Learned estimates of DFT results for real and hypothetical materials (not simulated directly).

[ML-r2SCAN with HSE06 band edges] AgSbS2 in No. 15, substitutional carbon impurity at the antimony site (CSb) (remark: further charges may be stable): E(0/−1) - E_VBM = 0.55 eV
[ML-r2SCAN with HSE06 band edges] MgCd3O4 (magnesium cadmium oxide) in No. 215, substitutional manganese impurity at the oxygen site (MnO) (remark: further charges may be stable): E(0/−1) - E_VBM = 2.37 eV
[ML-r2SCAN with HSE06 band edges] BaAg2O2 (barium silver oxide) in No. 141, substitutional carbon impurity at the oxygen site (CO) (remark: further charges may be stable): E(0/−1) - E_VBM = 2.25 eV
[ML-DFT-HSE06] CsK2Ho(PO4)2 in No. 164, substitutional fluorine impurity at the oxygen site (FO) (remark: further charges may be stable; 4f levels left out): E(0/−1) - E_VBM = 4.53 eV
[ML-DD-RSH-CAM] BaZnAsF in No. 129, substitutional potassium impurity at the barium site (KBa) (remark: further charges may be stable): E(0/−1) - E_VBM = 0.03 eV
[ML-DFT-HSE06] GaP in F-43m, interstitial P (remark: further charges may be stable): E(0/−1) - E_VBM = 1.27 eV
[ML-DD-RSH-CAM] Mg3CdSe4 (magnesium cadmium selenide) in No. 215, cadmium-on-selenium antisite (CdSe) (remark: further charges may be stable): E(0/−1) - E_VBM = 3.75 eV
[ML-DD-RSH-CAM] Ag3VSe2S2 in No. 147, vanadium-site vacancy (v_V) (remark: further charges may be stable): E(0/−1) - E_VBM = 0.94 eV
[ML-DFT-HSE06] chalcopyrite MgGeSb2, substitutional arsenic impurity at the germanium site (AsGe) (remark: further charges may be stable): E(0/−1) - E_VBM = 0.85 eV
[ML-r2SCAN+rVV10 with HSE06 band edges] Cu2Zn3S4 (copper zinc sulfide) in No. 35, sulfur-site vacancy (VS) (remark: further charges may be stable): E(0/−1) - E_VBM = 1.70 eV
[ML-r2SCAN+rVV10 with HSE06 band edges] ZnGaSnSb3 in I-4, interstitial Sb (remark: further charges may be stable): E(0/−1) - E_VBM = 0.37 eV
[ML-DD-RSH-CAM] InBO3 in No. 167, substitutional beryllium impurity at the boron site (BeB) (remark: further charges may be stable): E(0/−1) - E_VBM = 2.52 eV